Properties predicted by machine learning for real and hypothetical materials

Q: What does an ML model of the study of adsorption in HSE06 (starting from r2SCAN's structures) give for the (100) face of BiBe2 intermetallic in Fd-3m?
A: The adsorption energy of CO by HSE06 is -0.8 eV.

Task: estimate the ML-r2SCAN with HSE06 band edges result for Pd5B2 on 4H-SiC(000-1) (remark: this method failed a lab check).
Answer: electron barrier 1.2 eV